Machine-learning estimates, not calculations

Fd-3m Si(111) on C2/m ZnV2O6(001) by surrogate r²SCAN+rVV10 => interfacial work of separation 1.5 J m-2
orthorhombic SRO(100) deposited on cubic HfRu(110) by surrogate r²SCAN+rVV10 => interfacial work of separation 3.5 J m-2
tetragonal Nb4N5(001) deposited on fcc rhodium(100) by surrogate r²SCAN+rVV10 => interfacial work of separation 3.4 J m-2
tetragonal NbPd3(001) deposited on tetragonal Sr3Ti2O7(001) by surrogate r²SCAN+rVV10 (remark: this method failed a lab check: work of separation) => interfacial work of separation 2.6 J m-2
cubic germanium telluride (110) deposited on antiperovskite Sr3BiN(110) by surrogate r²SCAN+rVV10 => interfacial work of separation 0.8 J m-2
rhombohedral molybdenum diboride (01-12) deposited on 4H-CdBr2(0001) [4H polytype] by surrogate r²SCAN+rVV10 (remark: this method failed a lab check: work of separation) => interfacial work of separation 0.6 J m-2
marcasite-type nickel diantimonide (101) deposited on hexagonal manganese telluride (10-10) by surrogate r²SCAN+rVV10 (remark: this method failed a lab check: work of separation) => interfacial work of separation 0.7 J m-2
tetragonal barium hydride iodide (001) deposited on trigonal silica(01-11) by surrogate r²SCAN+rVV10 => interfacial work of separation 0.4 J m-2
pyrochlore gadolinium stannate (110) deposited on orthorhombic sodium tetrafluoroaluminate (010) by surrogate r²SCAN+rVV10 => interfacial work of separation 0.8 J m-2
R-3 In6WO12(11-20) on P-1 CaGe2O5(010) by surrogate r²SCAN+rVV10 => interfacial work of separation 0.8 J m-2
tetragonal tantalum dioxide (100) deposited on orthorhombic nickel monosilicide (001) by surrogate r²SCAN+rVV10 => interfacial work of separation 1.4 J m-2
film of rhenium(0001) on strontium oxide (110) by surrogate r²SCAN+rVV10 (remark: this method failed a lab check: a work of adhesion's change between two substrates) => interfacial work of separation 1.4 J m-2
hexagonal technetium(0001) deposited on CaCu5-type YCo5(0001) by surrogate r²SCAN+rVV10 => interfacial work of separation 4.5 J m-2
Fd-3m LuRh2(100) on Fm-3m PbS(100) by surrogate r²SCAN+rVV10 (remark: this method failed a lab check: work of separation) => interfacial work of separation 2 J m-2
tetragonal pentamolybdenum trisilicide (100) deposited on tetragonal potassium tetrachloropalladate(II) (001) by surrogate r²SCAN+rVV10 (remark: this method failed a lab check: work of separation) => interfacial work of separation 1.6 J m-2
orthorhombic Fe3Al2Si4(010) deposited on orthorhombic platinum digermanide (110) by surrogate r²SCAN+rVV10 => interfacial work of separation 2.5 J m-2
orthorhombic platinum silicide (100) deposited on orthorhombic niobium monoboride (001) by surrogate r²SCAN+rVV10 => interfacial work of separation 3.7 J m-2
hexagonal Sc5Ge3(0001) deposited on rhombohedral PtTe(0001) by surrogate r²SCAN+rVV10 => interfacial work of separation 1.8 J m-2
tetragonal zirconium trialuminide (001) deposited on rhombohedral RbTmS2(0001) by surrogate r²SCAN+rVV10 (remark: this method failed a lab check: work of separation) => interfacial work of separation 0.3 J m-2
hexagonal Hf5Al3N(0001) deposited on fluorite-type PtIn2(111) by surrogate r²SCAN+rVV10 => interfacial work of separation 3.2 J m-2
fluorite-type mercuric fluoride (111) deposited on hexagonal indium nitride (0001)A by surrogate r²SCAN+rVV10 => interfacial work of separation 2.7 J m-2
cubic lithium bromide (100) deposited on cubic barium telluride (100) by surrogate r²SCAN+rVV10 => interfacial work of separation 0.3 J m-2
P63/mmc Tm(0001) on Pmmn Cu3Al(100) by surrogate r²SCAN+rVV10 => interfacial work of separation 3.2 J m-2
film of aluminum(001) on corundum-type indium oxide (01−12) by surrogate r²SCAN+rVV10 (remark: this method failed a lab check: a work of adhesion's change between two substrates) => interfacial work of separation 2.3 J m-2
Fm-3m Li3Sb(100) on Fd-3m Si(111) by surrogate r²SCAN+rVV10 => interfacial work of separation 1.8 J m-2
fcc nickel(111) deposited on cubic carbon(100) by surrogate r²SCAN+rVV10 (remark: this method failed a lab check: work of separation) => interfacial work of separation 4 J m-2
bcc niobium(110) deposited on monoclinic titanium monoxide (201) by surrogate r²SCAN+rVV10 => interfacial work of separation 2.8 J m-2
CaCu5-type YCo5(11-21) deposited on cubic ScAuSn(110) by surrogate r²SCAN+rVV10 (remark: this method failed a lab check: work of separation) => interfacial work of separation 3 J m-2
monoclinic Ni3Sn4(100) deposited on hexagonal titanium diboride (0001) by surrogate r²SCAN+rVV10 => interfacial work of separation 4 J m-2
P63/mmc Hf(10-11) on I41md NbP(101) by surrogate r²SCAN+rVV10 => interfacial work of separation 5.2 J m-2
P63/mmc Tc(0001) on P4/nmm BaHBr(001) by surrogate r²SCAN+rVV10 (remark: this method failed a lab check: work of separation) => interfacial work of separation 0.6 J m-2
Fd-3m PrPt2(110) on Pm-3m ScPt3(100) by surrogate r²SCAN+rVV10 => interfacial work of separation 3.7 J m-2